# Predictions of a model fitted to DFT for materials that may not exist

| Compound | Symmetry | System | Theory | Result |
|---|---|---|---|---|
| Tl₂Si₃O₃N₄ | P4̄2₁m | neutral vacant thallium site (Vac_Tl), Tl-rich | ML-r2SCAN | defect formation energy without geometry optimisation 3.07 eV |
| Lu₂Pb₄O₁₁ | Fm3̄m | - | ML-HSE06 | predicted Eg (with SOC) 1.87 eV |
| Sr3Mn2O7 | Cmc21 | - | ML-r2SCAN+U | logarithmic volume derivative of the magnetic moment 0.47 |
| YSnSb | Cmcm | - | ML-r2SCAN+rVV10 | CIELAB lightness 77.8 |